Estimates, from a fitted model

# ML-estimated Poisson coefficient; ML-estimated compression modulus [GPa]; ML-estimated Young modulus [GPa]; ML-estimated highest phonon frequency [THz]; ML-estimated shear modulus [GPa]
Yb2Mo2S7 is 0.26 85 97 13 38.2
Nb6AlSiC4 is 0.24 211 318 20 130
Bi2B5F21 is 0.24 19.6 32.8 31 13.9
Hf2Zr3C2Rh3 is 0.32 187 188 18 71
Re2GeSe is 0.31 122 132 9.0 51
Al0.8Co6.004Fe0.316W0.88 is 0.28 217 275 9.4 105
Lu2NbO7Y is 0.26 149 206 26 82
Ti2V2C3Al (Fm-3m, cubic) is 0.19 197 346 21 146
Ba0.92Dy4Sb8.43Sn3.57 is 0.27 58 79 5.0 31.3
F1.85Cl0.15 (P63/mmc, hexagonal) is 0.29 6.8 10.2 32 4.04
ZnSn is 0.34 54 51 4.5 18.5
Ta0.6Mo0.4C (Fm-3m) is 0.24 335 488 19 205
Zn0.5Yb0.36F2.5 is 0.29 46.7 67 18 25.8
TaIn5P5 is 0.28 63 82 11 31.8
Zr2InN is 0.26 157 200 15 80
Fe6Cu3Ge2C2 is 0.31 164 181 18 68
TmP0.85Sb0.15O4 is 0.30 152 168 32 67
Mg2Si0.92Sn0.08 (Fm-3m, cubic) is 0.17 54 104 8.4 46.4
Cu3Bi is 0.35 91 88 6.1 31.2
Tl2Se3 is 0.32 22.2 23.7 6.6 9.1
Si0.56Ge0.44 is 0.22 87 144 14 61
Al4P2Se11 is 0.26 22.4 32.0 15 12.7
Ti4SiC4N (Fm-3m, cubic) is 0.20 231 417 24 175
KReTeSe3 is 0.27 17.7 22.1 8.8 8.7
Tl2Fe2Cu3S7 is 0.33 53 50.0 11 18.8
Tl4Ge3S6 is 0.30 21.6 25.1 11 9.9
Bi22O54 is 0.27 109 132 21 53
ZnSnTe2 is 0.26 30.2 45.3 5.4 17.9
CeRb is 0.26 7.0 9.0 3.4 3.68
Al(BaLa)2 (Cmmm, orthorhombic) is 0.25 19.0 28.2 5.1 11.1
Nd11Al9Rh4 (Cmmm, orthorhombic) is 0.31 71 81 8.4 30.4
GdV is 0.29 60 69 5.5 27.6